Estimated by a model fitted to DFT

Formula  Method  Remark  Ideal work of separation [J/m²]
tetragonal Nb5Se4(100)/rhombohedral CdCl2(0001)  estimated r²SCAN+rVV10  this method failed a lab check: work of separation  0.13
c-BN(110)/orthorhombic RuSb2(110)  estimated r²SCAN+rVV10  -  0.55
L12 NbIr3(100)/cubic Na2S(111)  estimated r²SCAN+rVV10  this method failed a lab check: work of separation  0.83
pyrochlore Bi2Ir2O7(100)/orthorhombic Y3TaO7(010)  estimated r²SCAN+rVV10  this method failed a lab check: work of separation  1.35
I4/mmm WSi2(101) on I4/mcm Ta2Ni(101)  estimated r²SCAN+rVV10  -  4.61
α-Pt2Si(100)/antifluorite Ir2P(100)  estimated r²SCAN+rVV10  -  4.24
hexagonal NbN(10-10)/bcc Mo(100)  estimated r²SCAN+rVV10  -  3.6
La(111) coating on BaF2(111)  estimated r²SCAN+rVV10  this method failed a lab check: a work of adhesion's change between two substrates  0.7
hexagonal Pd2Si(10-10)/trigonal MgI2(0001)  estimated r²SCAN+rVV10  this method failed a lab check: work of separation  0.45
Pm-3m SrMg(111) on Pnma SrY2O4(100)  estimated r²SCAN+rVV10  this method failed a lab check: work of separation  1.22
Al3Sc(111) coating on YB2(10−11)  estimated r²SCAN+rVV10  this method has passed no lab check, and failed one on pairs that react  2.44
Ag(111) coating on YSi(111)  estimated r²SCAN+rVV10  this method has passed no lab check, and failed one on pairs that react  1.73
I4/mcm CoSn2(100) on I-4 Zr3Te(101)  estimated r²SCAN+rVV10  -  2.44
L10 NbIr(110)/tetragonal Hf2Ge(112)  estimated r²SCAN+rVV10  -  4.08
Cmcm ZrSi(010) on Fm-3m Ag(110)  estimated r²SCAN+rVV10  -  1.97
TiSi2(010) [Fddd]/cubic ScN(100)  estimated r²SCAN+rVV10  this method failed a lab check: work of separation  1.16